Properties predicted by machine learning for possibly hypothetical materials (not first-principles results).

InSnGeTe4(0 1 -1) surface [P1], from the bulk band edges by ML-DFT-HSE06 => E_vac − E_VBM 5.10 eV
F in Ta at 550 K by ML-DFT-r2SCAN => free energy change per solute atom on segregation from the bulk to grain boundaries -1.44 eV
VCuS2 [P1], vanadium on the Cu site by ML-r²SCAN+rVV10 with HSE06 band edges (remark: further charges may be stable) => (+/0) level relative to the valence band maximum 0.96 eV
Sn0.74In0.22Ga0.04Ox glass by ML-r²SCAN+rVV10 (remark: a learned potential made the glass) => tensile modulus 125 GPa
Pd5TlTe2 [I4/mmm] by ML-r²SCAN+rVV10 => rigidity modulus 25.6 GPa
WCrO6 [P2_12_12_1] by ML-DFT-HSE06 => formation energy per atom -1.77 eV atom⁻¹
sodalite-type Ca4Al6O13(100)/cubic Ca3BiN(110) junction by ML-r²SCAN+rVV10 with HSE06 band edges => valence band offset Ev(Ca4Al6O13) − Ev(Ca3BiN) -4.90 eV
trigonal TiSe2(0001) grown on tetragonal AgGaSe2(101) by ML-r²SCAN+rVV10 (remark: this method failed a lab check) => ideal work of separation (W_sep) 0.22 J/m^2
KBe2AsH2 [Cmcm] by ML-DFT-r2SCAN => effective mass of a hole (m*h) 0.94 m_e
MgPd2In3(0 1 1) surface [F222] by ML-DFT-r2SCAN => vacuum work function 4.11 eV
chromium(III) sulfide (Cr2S3) [R-3], S self-interstitial by ML-r²SCAN with HSE06 band edges (remark: further charges may be stable) => (+/0) level relative to the valence band maximum 0.47 eV
germanium aluminum oxynitride glass (Al/(Ge+Al) = 0.05, N/(N+O) = 0.24) by ML-DFT-r2SCAN (remark: a learned potential made the glass) => predicted electronic band gap taking tail states into account 2.71 eV
a-Y0.8Sr0.2O1.2N0.13/Si3Ge interface by ML-r²SCAN with hybrid band edges (remark: a learned potential made the glass; this method failed a lab check) => CBO (Y0.8Sr0.2O1.2N0.13 minus Si3Ge) 1.48 eV
VNi2 on a GaAs(001) substrate by ML-r²SCAN with HSE06 band edges (remark: this method failed a lab check) => Schottky barrier Φn 0.67 eV
LaGaO3/Sr0.5Pb0.5SnO3 on NaNbO3(001) by an ML model of a dielectric-dependent hybrid + SOC (remark: this method failed a lab check) => conduction band offset Ec(Sr0.5Pb0.5SnO3) − Ec(LaGaO3) -1.78 eV
CoNi3GaGe3 [R3] by ML-r²SCAN, quasi-harmonic to first order => r²SCAN orientation-averaged coefficient of linear thermal expansion at 300 K 14.1 ppm/°C
Cu2GeO4 [C2/m] by ML-DFT-HSE06 => predicted VBM–CBM gap 3.16 eV
VNiSe3 [P2_1/m] by ML-r²SCAN+rVV10 => ħω_p 1.78 eV
Pa2O(SeO3)(SeO4) [C2/c] by ML-r²SCAN+rVV10, quasi-harmonic to first order => r²SCAN orientation-averaged coefficient of linear thermal expansion at 300 K 10.0 ppm/°C
TiPt3(0 2 1) surface [Pmmn] by an ML model of the study of adsorption in HSE06+D4 (starting from r²SCAN's structures) => CO adsorption energy (HSE06+D4) -1.80 eV
Ce6PuO12 [R-3] by ML-DFT-r2SCAN => formation energy per atom -3.75 eV atom⁻¹
Zr0.88Al0.12O1.94 glass by ML-r²SCAN+rVV10 (remark: a learned potential made the glass) => tensile modulus 142 GPa
TiNb2C3(1 1 2) surface [I4/mmm] by ML-DFT-r2SCAN => E_surf 2.02 J/m^2
Ni(001)/α-MoB-structured WB(112) interface by ML-r²SCAN+rVV10 (remark: this method failed a lab check) => separation work 4.70 J/m^2
TiPt3Zn2 [P4/mmm] by ML-DFT-r2SCAN => predicted VBM–CBM gap 0.00 eV
LaCu2 on an AlN(10-10) substrate by ML-r²SCAN with HSE06 band edges (remark: this method failed a lab check) => Schottky barrier Φn 2.75 eV
AlAs1−xPx (x = 0.3125)/In0.3125Al0.6875As0.875P0.125 heterostructure (substrate: GaAs(001)) by ML-HSE06 + SOC (remark: this method failed a lab check) => conduction band offset Ec(In0.3125Al0.6875As0.875P0.125) − Ec(AlAs0.6875P0.3125) 0.23 eV
Al16V6Ir5W7 [P4/m] by ML-DFT-r2SCAN => ħω_p 2.47 eV
Nb3AlZnGa2Pd2 [P-1] by ML-DFT-r2SCAN => formation energy per atom -0.43 eV atom⁻¹
BaxPb1−xSnO3 (x = 0.5)/KxAg1−xNbO3 (x = 0.5) heterostructure (substrate: LaGaO3(001)) by an ML model of a dielectric-dependent hybrid + SOC (remark: this method failed a lab check) => valence band offset Ev(Ba0.5Pb0.5SnO3) − Ev(K0.5Ag0.5NbO3) -0.23 eV
Si0.6875Ge0.28125Sn0.03125/Si1−xGex (x = 0.625) heterostructure (substrate: Si0.5Ge0.5(001)) by ML-HSE06 + SOC (remark: this method failed a lab check) => conduction band offset Ec(Si0.375Ge0.625) − Ec(Si0.6875Ge0.28125Sn0.03125) 0.22 eV
Mo2TiSbO7 [Imma] by ML-r²SCAN+U and HSE06 => high-frequency relative permittivity 6.67